Estimates, from a fitted model

For each compound: ML-estimated thermal conductivity [W/mK]; ML-estimated formation enthalpy [eV/atom]; ML-estimated Young's modulus [GPa]; ML-estimated volume per atom [Å³/atom]
K2Hg6S7 = 0.63, -0.51, 35, 25.8
trigonal CdBiGaSe4 [No. 156] = 0.62, -0.56, 43, 27.1
Cd0.66Mn0.34Te = 1.58, -0.50, 35, 32.6
Ta4SiSe4 = 1.37, -0.75, 90, 21.0
NiIn2Se4 = 2.41, -0.56, 45, 24.7
monoclinic NdDy3S6 [No. 11] = 1.51, -2.36, 90, 22.9
Ni2TeP2 = 19.5, -0.38, 100, 16.25
TbCoSb = 2.17, -0.76, 130, 20.5
orthorhombic SrMgSiO4 [No. 62] = 2.32, -3.35, 140, 12.91
Sr0.4Cd0.6F2 = 1.95, -3.12, 75, 14.44
MgS2 = 4.64, -1.17, 100, 18.75
Ti1.21Nb0.79CuS4 = 1.40, -1.20, 100, 17.76
Cu3SnP7 = 3.26, -0.16, 120, 17.91
CeOPS2 = 1.46, -1.99, 67, 20.7
YSbCo = 2.45, -0.76, 140, 20.2
NaGd(WO4)2 = 2.93, -2.68, 100, 12.81
Al3As = 18.9, -0.19, 90, 19.25
Yb2Sc2SCl2O7 = 3.06, -3.08, 100, 15.21
CrSnTe3 = 1.20, -0.31, 41, 28.8
Ta1.95Nb0.05C0.985 = 47.8, -0.68, 350, 13.75
CuSeS = 18.3, -0.17, 77, 17.86
LaZnSCl2 = 0.94, -2.09, 51, 24.1
MnAsSe3 = 3.41, -0.42, 44, 23.8
CsInMo2O8 = 2.25, -2.06, 38, 19.39
CdTe0.6Se0.4 = 2.63, -0.59, 41, 31.1
CBrSb = 3.10, 0.47, 17, 28.6
Na18SrMn3SnS15 = 1.50, -1.29, 39, 22.8
Nd3Sc5O12 = 3.85, -3.90, 220, 12.81
AsY3S6 = 1.31, -1.80, 77, 22.5
Eu0.96Pd2Yb0.04 = 11.6, -0.80, 100, 19.21
Sb3AlCr = 3.59, -0.17, 79, 23.4
Mg2Ge0.1Si0.9 = 4.71, -0.24, 110, 21.4